Machine-learning estimates, not calculations

Formula  Space group  Case  Method  Result
monoclinic HfO2  P21/c  C_Hf-Te_O complex  ML-predicted HSE06  binding energy (Fermi level at the conduction band's bottom) 2.45 eV
corundum (Al2O3)  -  Mn-on-Al substitution as a nearest neighbour of the I-on-O substitution  ML-HSE06  charge-conserving binding energy for I_O(+1) + Mn_Al(+2) → I_O–Mn_Al(+3) 0.1 eV
4H-SiC  P63mc  substitutional P on the Si sublattice paired with a C vacancy  surrogate HSE06  energy gain upon P_Si(+1) + v_C(-1) → P_Si–v_C(0) 1.98 eV
bixbyite In2O3  Ia-3  single Ni atom replacing In adjacent to substitutional Li on the In site  ML-predicted HSE06  binding energy (positive if they attract) (Li_In(+1) + Ni_In(+1) → Li_In–Ni_In(+2)) 0.64 eV
wurtzite AlN  P63mc  Ge_Al-Be_i complex  ML-predicted HSE06  binding energy (positive if they attract) (Fermi level at the valence band's top) -1.24 eV
diamond-cubic Ge  Fd-3m  Te on the Ge site paired with substitutional Te on the Ge sublattice  surrogate HSE06  pair binding energy (Te_Ge(+2) + Te_Ge(+2) + 2 e⁻ → Te_Ge–Te_Ge(+2)) -0.13 eV
c-Si  -  single Pt atom replacing Si paired with the Au_Si substitutional defect at nearest-neighbour distance  ML-estimated HSE06  binding energy, neutral complex from neutral partners 1.48 eV
alpha-quartz SiO2  P3221  Ca substituting for Si paired with the F-on-O substitution at nearest-neighbour distance  surrogate HSE06  neutral-state association energy 6.41 eV
β-Si3N4  -  nearest-neighbor pair of C at a Si site and substitutional Ba on the Si sublattice  surrogate HSE06  binding energy at E_F = the valence band's top 1.84 eV
rock-salt MgO  -  Ge on Mg's site next to interstitial Li  ML-estimated HSE06  binding energy (positive if they attract) (Ge_Mg(0) + Li_i(+1) → Ge_Mg–Li_i(+1)) 0.23 eV
HfZrO4  Pc  extra, interstitial Fe atom beside Ga on the Hf site, an ordered alloy  surrogate HSE06  binding energy (Fermi level at the host's own trapped hole's level) 0.99 eV
zinc-blende ZnS  F-43m  V_S vacancy paired with an O_i interstitial  ML-predicted HSE06  pair binding energy (v_S(+2) + O_i(0) → v_S–O_i(+2)) 1.24 eV
monoclinic ZrO2  P21/c  extra K atom between lattice sites next to substitutional Mn on the Zr site  ML-HSE06  association energy for Mn_Zr(+1) + K_i(+1) → Mn_Zr–K_i(+2) 0.19 eV
zinc-blende CdTe  F-43m  Ni_Cd-Y_Cd complex  ML-predicted HSE06  binding energy when E_F lies at the conduction band's bottom 0.01 eV
wurtzite GaN  -  C_N-C_i pair  estimated HSE06  energy gain upon C_N(-1) + C_i(0) → C_N–C_i(-1) 0.84 eV
2H-MoS2  P63/mmc  vacancy of S next to interstitial Li  ML-predicted HSE06  association energy for v_S(0) + Li_i(+1) → v_S–Li_i(+1) 0.27 eV